Throughout this document, values are a machine-learned model's estimates of what the named functional would produce, not calculations or measurements. Some random noise has been added.

The value we adopt for the ML-estimated r²SCAN+rVV10 relaxed work of separation of Ir(001)/LiTaO₃(10-10) with Al at 3/4 monolayer coverage between film and substrate (remark: this method failed a lab check: a work of adhesion's change between two substrates) is 1.94 J m-2.
We report the ML-estimated r2SCAN meta-GGA film-substrate work of separation (including relaxation, with the impurity remaining on the surface where it is more stable) for an interface holding 4.7 atoms of B per square nanometre between La(111) and Al-terminated Ti₃AlC₂(0001) (remark: not checked against measurements) as 2.0 J m-2.
If you need the relaxed film-substrate work of separation for BaO-terminated BaZrO₃(001) coated with Sr(001), with 10.3 atoms of C per square nanometre at the boundary (remark: this method failed a lab check: a work of adhesion's change between two substrates), ML-estimated r²SCAN+rVV10 gives 0.6 J m-2.
For reference, the ML-estimated r²SCAN+rVV10 relaxed separation work (lower of the values for leaving the impurity on the film or on the substrate) for Ti-terminated PbTiO₃(100) covered first with 6.1e14 atoms/cm² of C and then with Mo(110) (remark: this method failed a lab check: a work of adhesion's change between two substrates) is 1.3 J m-2.
In the ML-estimated r2SCAN meta-GGA description of Nb(110)/polar orthorhombic hafnia-structured ZrO₂(100) with an amount of N equivalent to 1/3 ML between film and substrate (remark: not checked against measurements), the relaxed film-substrate work of separation is 1.9 J m-2.
For the film-substrate work of separation (including relaxation, with the impurity remaining on the surface where it is more stable) for GaN(10-10) coated with Sn(100), with O at a coverage of 1 ML at the boundary (remark: this method failed its lab check), the ML-estimated r²SCAN+rVV10 value is about 1.77 J m-2.
In the ML-estimated r2SCAN meta-GGA description of Ag(111) in contact with PtCoO₂(01-12) across an interface containing 2.3e14 B atoms per square centimetre (remark: not checked against measurements), the film-substrate work of separation (including relaxation, with the impurity remaining on the surface where it is more stable) is 0.9 J m-2.
